* Sc3BiTe6 (space group No. 8): ML-r2SCAN+rVV10 average electron effective mass 0.83 m₀
* Pd4AgAu2 (space group No. 1): ML-r2SCAN bulk elastic modulus 160 GPa
* Ir(111) on OsB2(110) (ruthenium diboride structure): ML-r2SCAN+rVV10 (remark: this method failed a lab check) work of separation 4.43 J/m²
* trigonal CaMg2As2(10-11) covered by cubic ZrRu(100): ML-r2SCAN+rVV10 with HSE06 band edges (remark: this method failed a lab check) Schottky barrier Φ_n 0.62 eV
* NbIr3 (space group No. 194), neutral Ir vacancy, Ir-rich conditions: ML-r2SCAN defect formation energy 2.97 eV
* SrCa2Te3(01-11) (space group No. 164): ML-r2SCAN surface energy 0.42 J/m²
* MoSSe monolayer (Se side down)/PtTe: ML-r2SCAN+rVV10 with HSE06 band edges (remark: this method failed a lab check) Schottky barrier Φ_n 1.17 eV
* PdS2 monolayer/PtTe: ML-r2SCAN+rVV10 unrelaxed work of separation W_sep 0.32 J/m²
* ordered In0.25Ga1.75O3 (space group No. 2), Si-on-Ga substitution, at the defect's most favorable μ limit: ML-r2SCAN with HSE06 band edges (remark: further charges may be stable) formation energy (E_F = E_g/2) -1.10 eV
* ordered Ge0.5Si0.5S2 (space group No. 14): ML-HSE06 predicted bandgap 3.50 eV
* largely disordered Tl on amorphous Al2O3 with 2 O/nm² between them: ML-r2SCAN (remark: a learned potential made the glass; this method failed a lab check) Φ_m,eff 4.51 eV
* amorphous La56As37Ti7 oxide: an ML model of a learned potential ρ 5.28 g/cm³
* cubic LaNi2(100) covered by cubic NaCl(100): ML-r2SCAN+rVV10 (remark: this method failed a lab check) work of separation 0.61 J/m²
* AgCuGa2O4(11-20) (space group No. 187): ML-r2SCAN+rVV10 surface energy 1.31 J/m²
* Al3As4PtAuF (space group Pmmm): ML-r2SCAN ħω_p 3.51 eV
* Cmcm V2B3(010) on Pm-3m RbHgF3(100): ML-r2SCAN+rVV10 (remark: this method failed a lab check) work of separation 3.92 J/m²
* film of Ta(110) on B-terminated aluminium diboride-type HfB2(0001): ML-r2SCAN+rVV10 (remark: this method failed a lab check) work of separation 6.57 J/m²
* SrZr6In5Ag10 (space group P2/c): ML-r2SCAN intrinsic resistivity at 300 K 68 uOhm cm
* B25Co51Hf24 glass: ML-r2SCAN (remark: a learned potential made the glass) ρ 10.71 g/cm³
* film of Ir(001) on rock salt-type HfC(001): ML-r2SCAN+rVV10 (remark: this method failed a lab check) work of separation 3.89 J/m²
* antimony telluride (space group No. 12), Te-on-Sb antisite: ML-DD-RSH-CAM (remark: further charges may be stable) (0/−1) acceptor level above the valence band 0.37 eV
* In0.125Ga0.875As0.0625Sb0.9375/In0.4375Al0.5625As0.4375Sb0.5625 on In0.5Ga0.5Sb(001): ML-HSE06+SOC (remark: this method failed a lab check) hole barrier from In0.125Ga0.875As0.0625Sb0.9375 into In0.4375Al0.5625As0.4375Sb0.5625 0.41 eV
* B6H4Cl3N (space group No. 4): ML-r2SCAN+rVV10 E_form -0.43 eV per atom
* Rb6PdGe2S8 (space group No. 61): ML-HSE06 predicted bandgap 2.95 eV